According to ML-r2SCAN+rVV10, NiAl(110)/anatase-type TiO2(001) (remark: this method failed a lab check) has a W_sep of 1.2 J/m².

At the ML-r2SCAN+rVV10 level, TiAl(101)/C54-type TiSi2(010) (remark: this method failed a lab check) shows a W_sep of 3.4 J/m².

According to ML-r2SCAN+rVV10, W(110)/KMgF3(110) (remark: this method failed a lab check) has a W_sep of 0.8 J/m².

According to ML-r2SCAN+rVV10, Tl(0001) on CaWO4(112) (scheelite structure) (remark: this method failed a lab check) has a W_sep of 0.4 J/m².

According to ML-r2SCAN+rVV10, Au(111)/ThO2(110) (remark: this method failed a lab check) has a W_sep of 0.8 J/m².

According to ML-r2SCAN+rVV10, Os(0001) on Ti2N(101) (anti-rutile structure) (remark: this method failed a lab check) has a W_sep of 4.0 J/m².

At the ML-r2SCAN+rVV10 level, Pt3Sn(111)/YF3(111) (remark: this method failed a lab check) shows a W_sep of 0.6 J/m².

According to ML-r2SCAN+rVV10, Al(001)/Mo-ended Mo3Si(110) (remark: this method failed a lab check) has a W_sep of 4.0 J/m².

According to ML-r2SCAN+rVV10, Mo(110) on MoSi2(001) (molybdenum disilicide structure) (remark: this method failed a lab check) has a W_sep of 4.7 J/m².

At the ML-r2SCAN+rVV10 level, Ni(111)/Sn-ended Ti2SnC(0001) (remark: this method failed a lab check) shows a W_sep of 3.2 J/m².

According to ML-r2SCAN+rVV10, In(101) on NaF(001) (rock salt structure) (remark: this method failed a lab check) has a W_sep of 0.3 J/m².

According to ML-r2SCAN+rVV10, Al3Sc(111) on Nb2O5(110) (B-type pentoxide structure) (remark: this method failed a lab check) has a W_sep of 1.4 J/m².

At the ML-r2SCAN+rVV10 level, Au(111)/C49-type TiSi2(001) (remark: this method failed a lab check) shows a W_sep of 2.6 J/m².

According to ML-r2SCAN+rVV10, Na(110)/ZrO2-ended BaZrO3(001) (remark: this method failed a lab check) has a W_sep of 0.7 J/m².

According to ML-r2SCAN+rVV10, Zr(0001)/V2C(111) (remark: this method failed a lab check) has a W_sep of 4.1 J/m².

According to ML-r2SCAN+rVV10, Sb(0001)/PtSi(210) (remark: this method failed a lab check) has a W_sep of 1.0 J/m².

According to ML-r2SCAN+rVV10, Li(110)/tetragonal zirconia-type ZrO2(001) (remark: this method failed a lab check) has a W_sep of 1.5 J/m².

At the ML-r2SCAN+rVV10 level, Ta(110)/zinc blende-type BN(110) (remark: this method failed a lab check) shows a W_sep of 3.0 J/m².

According to ML-r2SCAN+rVV10, Pt3Sn(111) on HfN(110) (rock salt structure) (remark: this method failed a lab check) has a W_sep of 3.7 J/m².

At the ML-r2SCAN+rVV10 level, Tl(0001)/SrF2(111) (remark: this method failed a lab check) shows a W_sep of 0.3 J/m².

At the ML-r2SCAN+rVV10 level, CuPd(110) on TaN-ended TaN(11−21) (ε-TaN structure) (remark: this method failed a lab check) shows a W_sep of 3.1 J/m².

At the ML-r2SCAN+rVV10 level, Sb(0001)/WSi2(101) (remark: this method failed a lab check) shows a W_sep of 1.0 J/m².

At the ML-r2SCAN+rVV10 level, CuAu(101)/SrMoO3(110) (remark: this method failed a lab check) shows a W_sep of 1.4 J/m².

At the ML-r2SCAN+rVV10 level, Bi(0001)/NiSi2(111) (remark: this method failed a lab check) shows a W_sep of 0.8 J/m².

At the ML-r2SCAN+rVV10 level, Sn(100)/corundum-type In2O3(0001) (remark: this method failed a lab check) shows a W_sep of 1.0 J/m².

At the ML-r2SCAN+rVV10 level, Nb(110)/ZnWO4(010) (remark: this method failed a lab check) shows a W_sep of 2.1 J/m².

At the ML-r2SCAN+rVV10 level, Ta(110)/BaWO4(001) (remark: this method failed a lab check) shows a W_sep of 1.6 J/m².

According to ML-r2SCAN+rVV10, Mo(110)/SnO(001) (remark: this method failed a lab check) has a W_sep of 1.7 J/m².

According to ML-r2SCAN+rVV10, CuZn(110) on HfSiO4(101) (zircon structure) (remark: this method failed a lab check) has a W_sep of 1.1 J/m².

At the ML-r2SCAN+rVV10 level, Al3Sc(111)/MgCO3(10−14) (remark: this method failed a lab check) shows a W_sep of 0.5 J/m².

According to ML-r2SCAN+rVV10, Al3Sc(111)/BaO(001) (remark: this method failed a lab check) has a W_sep of 1.0 J/m².

According to ML-r2SCAN+rVV10, Pt(001)/LaInO3(010) (remark: this method failed a lab check) has a W_sep of 2.2 J/m².